Machine-learning estimates, not calculations

According to ML-estimated hybrid DFT (HSE06), Mn on Zr's site next to P on O's site in HfZrO4 (Pc) (an ordered alloy) has a complex binding energy for Fermi level at the conduction band minimum (positive if bound) of -0.06 eV.